Estimates only: a machine-learned model predicted what each named method would give, and no value below is a calculation or measurement. Some random noise has been added.

The best-site segregation energy (interface minus semiconductor interior) for a single vanadium interstitial at the Si0.6Ca0.4O1.16N0.29/SiGe(100) interface (remark: an idealized interface; a learned potential made the glass), according to estimated r2SCAN meta-GGA, is -1.71 eV.
The estimated r2SCAN meta-GGA data give the work of separation after relaxation for osmium(0001) on W-terminated tungsten carbide (0001) (tungsten carbide type) with O at a dose of 3.4e14 cm^-2 between them (remark: not checked against measurements) as about 3.23 J m-2.
Within the estimated HSE06 hybrid DFT approximation, the Eb (neutral defects, positive if bound) for the Cr_i-Pt_i associate in monoclinic zirconium dioxide (P2_1/c) takes the value 0.4 eV.
For a system consisting of Sb substituting for S directly beside an adsorbed H atom in single-layer molybdenum disulfide, the estimated HSE06 hybrid DFT pairing energy (isolated neutral defects minus neutral pair, positive if bound) is 1.63 eV.
For a Te–Zn defect pair (Te_S–Zn_i) in cubic ZnS, the binding energy of the complex for neutral defects (> 0 is attractive) at the estimated HSE06 hybrid DFT level of theory is 0.2 eV.
We consider an extra Na atom between lattice sites at the interface of germanium(100) with an overlayer of antimony (remark: an idealized interface), for which the estimated r2SCAN meta-GGA interface segregation energy is -2.48 eV.
The estimated r²SCAN+rVV10 functional places the relaxed adhesion energy (work per area to split the interface, minimized over which surface keeps the impurity) for titanium nitride (001) on silicon carbide (110) (zinc blende structure) with a sheet density of 6.5e14 Al atoms per cm² between them (remark: this method failed its lab check) at 1.5 J m-2.
Entry for Pd at an interstitial site held at a monovacancy with three As substituted in its first shell in diamond cubic Si (Fd-3m): estimated HSE06 hybrid DFT trapping energy (energy released when the neutral cluster binds one more neutral interstitial) = 2.43 eV.
Note that the estimated HSE06 hybrid DFT Eb (neutral pair from neutral constituents, isolated defects minus complex) for a pair made of aluminum at a substitutional site and tantalum at a substitutional site in silicon-I is 0.6 eV.
The estimated HSE06 hybrid DFT value of the binding energy of the complex for neutral pair from neutral constituents (isolated defects minus complex) for Be at a substitutional site paired with Ru at an interstitial site (Be_Ge–Ru_i) in α-Ge is about 1.8 eV.
Q: What is the estimated r²SCAN+rVV10 relaxed adhesion energy (work per area to split the interface, minimized over which surface keeps the impurity) for zirconia(210) (polar orthorhombic hafnia structure) coated with indium(101), with H impurities at 9.5e14 cm⁻² at the boundary (remark: this method failed a lab check: a work of adhesion's change between two substrates)? A: 0.4 J m-2.
Q: What is the estimated r²SCAN+rVV10 relaxed separation work (lower of the values for leaving the impurity on the film or on the substrate) for tin(100) bonded to platinum silicide (111) (MnP type) with C at 10.5 atoms per nm² in between (remark: this method has passed no lab check, and failed one on pairs that react)? A: 1.3 J m-2.
If you need the Eb (neutral defects, energy cost of separating the pair) for interstitial Co next to interstitial Hf in zinc-blende SiGe (F-43m, an ordered alloy), estimated HSE06 hybrid DFT gives about 1.0 eV.
Within the estimated HSE06 hybrid DFT approximation, the complex binding energy (neutral pair from neutral constituents, positive means attraction) for Cd_Zr–C_O in zircon (ZrSiO4) takes the value 3.0 eV.
For the gold(111)/titanium disilicide (111) (C49 structure) boundary decorated with F impurities at 1.4e15 cm⁻² (remark: this method has passed no lab check, and failed one on pairs that react), the estimated r²SCAN+rVV10 work of separation (relaxed, with the impurity staying on whichever surface gives the lower energy) is 0.4 J m-2.
Turning to Be at a site normally held by Si located at the silicon(110)/aluminum (fcc) boundary (remark: an idealized interface), the estimated r2SCAN meta-GGA segregation energy (dopant energy at the best interface site minus that inside the semiconductor) amounts to about -1.3 eV.
For the interface between silver(111) and ditungsten carbide (101) (ζ-Fe2N type) containing N at a coverage of 3/4 ML (remark: this method has passed no lab check, and failed one on pairs that react), estimated r²SCAN+rVV10 gives the relaxed separation work as about 1.3 J m-2.
Modelling one In atom in place of a host Ge atom at the germanium(111) face beneath a layer of osmium (remark: an idealized interface) with estimated r2SCAN meta-GGA, one finds that the segregation energy (final minus initial energy as the dopant leaves the semiconductor interior for the best interface site) is -1.1 eV.
